Calculated results with some random noise added

Q: What does approximate HSE06 give for the first-neighbour pair formed by an interstitial H atom and substitutional C on the O site in monoclinic HfO2 (remark: C_O–H_i(+5) may not be converged)?
A: The binding energy (positive if they attract) (C_O(+4) + H_i(+1) → C_O–H_i(+5)) is -0.67 eV.